Calculated results with some random noise added

With approximate HSE06, we obtain for substitutional Al on the Hf sublattice next to a N_O substitution in monoclinic HfO2 a binding energy for E_F pinned at the conduction band's bottom of -0.13 eV.
With approximate HSE06, we obtain for Be at a site normally held by In in the first coordination shell of P on the In sublattice in zinc-blende InP a binding energy (positive if they attract) (Be_In(-1) + P_In(0) → Be_In–P_In(-1)) of 0.11 eV.
Calculations on substitutional Ge on the Si site immediately neighbouring C at an interstitial site in silicon with approximate HSE06 yield a binding energy associated with Ge_Si(0) + C_i(-1) → Ge_Si–C_i(-1) of 0.58 eV.
With approximate HSE06, we obtain for B on C's site next to Be on Si's site in 4H-SiC (remark: B_C–Be_Si can rearrange into a lower defect) a fixed-charge binding energy for B_C(-1) + Be_Si(-2) → B_C–Be_Si(-3) of -1.73 eV.
Calculations on carbon on the oxygen site beside an Al_Zr substitution in HfZrO4 in Pc (an ordered alloy) with approximate HSE06 yield a fixed-charge binding energy (q = 0) of 1.16 eV.
With approximate HSE06, we obtain for the nearest-neighbour configuration of S at a site normally held by O and the F_O substitutional defect in alpha-quartz SiO2 in P3221 (remark: the host may rearrange around F_O(0)) a binding energy, neutral complex from neutral partners of 0.59 eV.
With approximate HSE06, we obtain for a C atom occupying an O site next to a Ge atom occupying a Zr site in m-ZrO2 a binding energy (positive if they attract) (C_O(+2) + Ge_Zr(0) → C_O–Ge_Zr(+2)) of 3.38 eV.
With approximate HSE06, we obtain for the Si_Y-H_i complex in cubic Y2O3 in Ia-3 (remark: Si_Y–H_i(-2) has rearranged away from the named sites) a binding energy associated with Si_Y(-1) + H_i(-1) → Si_Y–H_i(-2) of -0.72 eV.